Estimates, from a fitted model

For each compound: ML-estimated band gap E_g [eV]; ML-estimated bulk modulus K [GPa]; ML-estimated static permittivity; ML-estimated Debye temperature [K]; ML-estimated mean atomic volume [Å³]
NaPr₂CuS₄: 1.90 56 15.0 278 22.6
Cs₂SnI₀.₂₇Br₅.₇₃: 2.68 11.2 7.3 116 36.3
Si2CN3.92O0.08: 5.40 98 6.0 598 13.82
Na3Nb9Te4O32: 3.38 79 46.6 384 13.72
BaAlBCl₂O₃: 7.06 43.6 6.7 312 18.03
C₂₆H₂₆Br₂N₁.₉O₀.₁S₃: 2.14 10.1 4.40 239 11.16
Ag₁.₃Cu₀.₅S: 1.21 58 16.0 183 18.53
ZnSbO₂I: 3.12 32.7 13.1 196 21.2
CuTi₁.₁₄Sn₀.₈₆S₄: 0.52 64 45.8 297 19.40
Cs₂ZnGeS₄: 3.55 20.6 7.5 174 30.1
CuGaS₀.₀₃Se₀.₉₇Te: 1.45 60 11.5 244 24.2
LiY(Te₂O₅)₂ (P4₂/nbc, No. 133): 4.00 42.0 18.4 280 15.71
BiOsS: 0.59 135 30.3 307 19.42
Ba3Ca2CrS2O6: 1.92 75 13.2 324 18.25
CdO0.01S0.99: 2.40 61 8.7 214 24.9
Dy₃GaSe₆: 2.01 64 14.1 231 25.3
Bi₀.₀₄Sb₁.₉₆Te₃: 0.23 36.4 205 164 32.0
Tl₂TcBr₆ (Fm-3m, No. 225): 1.78 19.0 12.5 122 30.4
Zr₀.₇₆Ti₀.₂₄S₃: 1.60 45.2 11.4 305 20.1
Rb2CuI2Br2: 1.53 13.8 6.5 114 37.1
Ge₁.₈₄Ni₀.₁₆O₃: 3.35 66 9.3 399 13.76
InSb0.35As0.65: 0.14 55 15.6 229 30.1
Cd₄Si₀.₉₉Hf₀.₀₁S₆: 2.79 47.3 10.2 233 22.9
BaAg2Hg2O3.97C0.03: 2.12 53 12.7 166 18.05
Ba₄Gd₃Se₈Cl: 2.47 46.9 15.1 205 30.1
Si0.03In1.97O3: 3.49 180 12.1 417 12.78
FeTeO₄: 2.28 111 15.7 435 11.92
ZnSe₃GaInO: 2.31 46.1 9.9 243 22.8
K2NaN: 1.02 17.3 9.3 204 29.8
KVMnS₄: 1.19 21.0 9.8 220 23.9
Cs0.95K0.05LaZnTe3: 2.02 17.6 11.1 139 38.0
K2.98Na0.02Bi2Br9: 2.61 13.9 13.5 132 35.9